| formula | space group | theory | interband imaginary permittivity ε″ at 1 eV |
|---|---|---|---|
| orthorhombic Pd2Ba2Ge | Fdd2, No. 43 | ML-r²SCAN | 31.0 |
| tetragonal NbAu4Ca5 | P4/mmm, No. 123 | ML-r²SCAN | 26.2 |
| tetragonal ZnAu4Fe5 | P4/mmm, No. 123 | ML-r²SCAN | 27.6 |
| orthorhombic CoO3 | Cmmm, No. 65 | ML-r²SCAN | 12.1 |
| orthorhombic In13Mg4Ba2 | Cmc21, No. 36 | ML-r²SCAN | 68 |
| tetragonal Co3ZnTi4N6 | I4mm, No. 107 | ML-r²SCAN | 25.7 |
| Ga4Ni3AgPt9 | P-3m1 | ML-r²SCAN | 40.7 |
| tetragonal GaBe14La10N15 | P4/mmm, No. 123 | ML-r²SCAN | 11.5 |
| tetragonal GaZn3Au4Ca2 | P-4m2, No. 115 | ML-r²SCAN | 44.1 |
| HfFeCoSiNi3Rh | I4mm | ML-r²SCAN | 38.7 |
| hexagonal Pb2CoGa2InSc6C3 | P-62m, No. 189 | ML-r²SCAN | 26.6 |
| HfRh2Ni4 | I4/mmm | ML-r²SCAN | 55.0 |
| orthorhombic Al4Ir4Y3 | Immm, No. 71 | ML-r²SCAN | 38.0 |
| rhombohedral Pd8SrBa3 | R3m, No. 160 | ML-r²SCAN | 17.0 |
| NiMg3 | Pnma | ML-r²SCAN | 31.2 |
| orthorhombic Ga2Sc2ZrSe | Cmm2, No. 35 | ML-r²SCAN | 24.4 |
| tetragonal Ga2Ni2Sr | P4/nmm, No. 129 | ML-r²SCAN | 32.3 |
| Mg3Ga6Pt2Rh4 | C2/c | ML-r²SCAN | 34.2 |
| orthorhombic Rh4Sn2AgScMg4 | Pmmm, No. 47 | ML-r²SCAN | 29.0 |
| NbFe4Si | F-43m | ML-r²SCAN | 48.0 |
| monoclinic La3N2Ag4 | C2/m, No. 12 | ML-r²SCAN | 18.9 |
| NiV2PtAl4 | P-3m1 | ML-r²SCAN | 29.1 |
| tetragonal ScBaP | I4/mmm, No. 139 | ML-r²SCAN | 10.8 |
| orthorhombic Cu5MgLa12 | Immm, No. 71 | ML-r²SCAN | 48.2 |
| cubic Co2Sr | Fd-3m, No. 227 | ML-r²SCAN | 36.2 |
| LaYGe3 | Cmcm | ML-r²SCAN | 34.1 |
| orthorhombic Ga5PtSc6 | Cmmm, No. 65 | ML-r²SCAN | 36.3 |
| tetragonal Pt3PdLa2Si4 | P-4m2, No. 115 | ML-r²SCAN | 29.0 |
| rhombohedral Al3GaZn3 | R-3, No. 148 | ML-r²SCAN | 60 |
| Co2NiGe3 | P212121 | ML-r²SCAN | 31.8 |
| CaYPd2Mn2 | Imm2 | ML-r²SCAN | 34.6 |
| orthorhombic ZrBIr | Pmm2, No. 25 | ML-r²SCAN | 25.6 |